Machine-learning estimates, not calculations

LaRh (010) on a HfTe3 (001) substrate by ML-estimated r2SCAN+rVV10 → W_sep 1.5 J m-2
HgIn (10-14) on a Ru (0001) substrate by ML-estimated r2SCAN+rVV10 → W_sep 2.59 J m-2
WN (10-10) on a trigonal SiO2 (10-10) substrate by ML-estimated r2SCAN+rVV10 (remark: this method failed a lab check: work of separation) → W_sep 1.36 J m-2
C2/m CoGe(100) on R-3m MgAl2Se4(0001) by ML-estimated r2SCAN+rVV10 (remark: this method failed a lab check: work of separation) → W_sep 0.3 J m-2
Cr2AlC (0001) on a Sr3V2O8 (0001) substrate by ML-estimated r2SCAN+rVV10 (remark: this method failed a lab check: work of separation) → W_sep 0.57 J m-2
Ti5Al2C3 (0001) on a NbSi2 (0001) substrate by ML-estimated r2SCAN+rVV10 → W_sep 4.45 J m-2
ZrTe2 (0001) on a LaH2 (111) substrate by ML-estimated r2SCAN+rVV10 → W_sep 1.7 J m-2
TiIr3 (111) on an Er (0001) substrate by ML-estimated r2SCAN+rVV10 → W_sep 4.37 J m-2